Estimates, from a fitted model

# ML-estimated band gap energy [eV]; ML-estimated incompressibility [GPa]
NaSbSe2Br2 is 2.0, 17.3
FeTlP2S6 is 1.9, 25.4
LaGePrO5 is 4.9, 115
KI0.08Cl0.92 is 7.7, 17.3
potassium zinc tungsten selenide K4ZnW3Se12 is 1.7, 17.2
Cs2SnI4.9Cl1.1 is 1.5, 10.2
Ag2RbAs2S4 is 2.3, 20.9
P2Au [Pnnm, #58] is 1.0, 94
BaCoF5 is 2.9, 41.7
magnesium zinc phosphide Mg2.85Zn0.15P2 is 1.9, 62
Ce2GeO5 is 3.2, 108
Sr3Co0.03Ni0.97RhO6 is 0.73, 125
thallium tin mercury sulfide Tl2Sn2Hg3S8 is 2.1, 25.8
rubidium tin trichloride is 3.4, 16.8
GeCu2Se2.7O0.3 is 1.0, 62
As0.4P0.6Si is 1.7, 33.0
thallium phosphide is 0.41, 55
lanthanum zinc copper sulfide La2ZnCuS5 is 2.0, 74
In2Se2.47Te0.53 is 1.5, 25.1
Ag2Sb8Se13 is 0.9, 35.4
Bi2Rb9Sb5S15 is 1.6, 19.4
antimony sulfochloride is 2.3, 24.3
Zn0.4Mg0.6OP0.04 is 4.8, 150
cobalt nickel titanium oxide Co0.27Ni0.73TiO3 [R-3, #148] is 2.3, 186